According to ML-evGW0, Ca2GeSiN4 [Pmn21] has a predicted VBM–CBM gap of 3.56 eV.

According to ML-HSE06 hybrid DFT, C20H17Pd5N2O2 [P1] has a predicted VBM–CBM gap of 1.56 eV.

According to ML-HSE06 hybrid DFT, RuIrTa2ZrSe10 [Cm] has a predicted VBM–CBM gap of 0.00 eV.

According to ML-HSE06 hybrid DFT, Zr5ZnSb2 [C2] has a predicted VBM–CBM gap of 0.00 eV.

At the ML-HSEsol level, Ba8Y7Bi8FeSe32 [C2/m] shows a predicted VBM–CBM gap of 1.36 eV.

At the ML-HSE06 hybrid DFT level, Ga2InSe4 [P-3m1] shows a predicted VBM–CBM gap of 0.83 eV.

According to ML-HSE06 hybrid DFT, Re2YO8 [P-3m1] has a predicted VBM–CBM gap of 0.00 eV.

According to ML-HSE06 hybrid DFT, Li2KCsS2 [Pnma] has a predicted VBM–CBM gap of 3.85 eV.

According to ML-DD-r²SCANH with spin-orbit coupling, BiAu7S2 [C2/m] has a predicted VBM–CBM gap of 0.49 eV.

According to ML-HSE06 hybrid DFT, MoAgCsSe4 [P2] has a predicted VBM–CBM gap of 1.57 eV.

At the ML-HSE06 hybrid DFT level, Na3GeAuS4 [R-3c] shows a predicted VBM–CBM gap of 3.15 eV.

According to ML-HSE06 hybrid DFT, AsCr2Bi [I-42d] has a predicted VBM–CBM gap of 0.00 eV.